According to ML-r²SCAN+U+rVV10, Pb$_4$Mn$_4$NaK$_7$Br$_{24}$ in #38 (at 300 K) has a lattice contribution to the thermal conductivity with 100 nm grains of 0.401 W/(m K).

At the ML-r²SCAN+U level, MoMg$_3$O$_7$ in #38 (at 300 K) shows a lattice contribution to the thermal conductivity with 100 nm grains of 2.58 W/(m K).